Surrogate-model predictions for possibly hypothetical materials (not first-principles results):

## Lu2O2S (space group P63/mmc), (10-10) surface
ML-r2SCAN+rVV10 results
IP: 5.80 eV

## GaN/Mg0.125Zn0.875O on GaN(0001)
ML-HSE06 + spin-orbit coupling results
remark: this method failed a lab check
band offset VBM(first layer) − VBM(second layer): 0.00 eV

## amorphous Ge52S37Te11
ML-r2SCAN+D3 results
remark: a learned potential made the glass
predicted gap without tail states: 1.39 eV

## Al2GeTe (101) surface (space group #122), from the bulk band edges
ML-r2SCAN+rVV10 results
IP: 4.95 eV

## Rh3In7 (space group Im-3m), (211) surface
ML-r²SCAN results
specific surface energy: 1.00 J/m2

## MgCdO2 (space group I-42d), Cd on Mg's site, in the growth that favours it most
ML-r2SCAN with HSE06 band edges results
remark: further charges may be stable
defect formation energy with E_F halfway between the VBM and CBM: 0.34 eV

## TiCa2O4 (space group #91), oxygen vacancy migration, ion charge: -2, path: the easiest
ML-HSE06 on a learned potential's paths results
activation barrier for hopping: 0.56 eV

## ZnTe (space group #181), phosphorus atom occupying a tellurium lattice site (PTe)
an ML model of the study of a defect (r2SCAN+rVV10, against HSE06's band edges) results
remark: further charges may be stable
ΔH_f of the defect at E_F = E_VBM + E_g/2 in its most favorable growth limit: 0.16 eV